Read every value below as a machine-learned estimate of what the stated method would give, not as a calculation or measurement. Some random noise has been added.

If you need the binding energy for an extra Sc atom between lattice sites and an interstitial B atom in adjacent positions in the Si (Fd-3m) lattice (remark: all defects neutral), ML-HSE06 gives 2.1 eV.
At the ML-HSE06 level, the defect binding energy (pair and separate parts all uncharged, positive means bound) for an extra Ta atom between lattice sites in the first coordination shell of F on the O sublattice in rutile TiO2 is -0.4 eV.
Our ML-HSE06 estimate of the binding energy (separated minus paired, all defects neutral) for the nearest-neighbour pair of S at a site normally held by Se and the P_Se substitutional defect in monolayer WSe2 is 0.9 eV.
Here the segregation energy (best interface site versus semiconductor bulk, negative values favour pile-up) for substitutional In on the Ge site in the interfacial region of Y3Si5/Ge(111) (remark: an idealized interface) is given by ML-r2SCAN as -0.3 eV.
Next is one Fe atom in an interstitial position placed at the TiPt8-on-Si(110) interface (remark: an idealized interface), where ML-r2SCAN puts the best-site segregation energy at -1.4 eV.
For an interstitial Mn atom directly beside the S_i defect in AlN, ML-HSE06 gives the binding energy (neutral pair relative to its separate neutral parts, positive if bound) as about 3.11 eV.
In ML-HSE06, the association energy (energy released on pairing, with all species neutral) associated with the W_Te substitutional defect in the first coordination shell of the C adatom in monolayer MoTe2 is 1.87 eV.
Question: For a vacancy decorated with two C on adjacent substitutional sites in germanium after capturing the Ru_i defect, what is the incremental binding energy (separate cluster and interstitial minus the combined complex, all neutral) in ML-HSE06? Answer: 4.2 eV.
The entry for O at a site normally held by N and substitutional Co on the Al site in adjacent positions in the AlN lattice records the ML-HSE06 pair stabilization energy (energy saved by combining two neutral defects into a neutral complex) as 1.6 eV.
We consider a cluster of three Bi and one Ga substituted next to a vacancy in Ge (remark: all defects neutral), for which the ML-HSE06 overall binding energy is 5.7 eV.
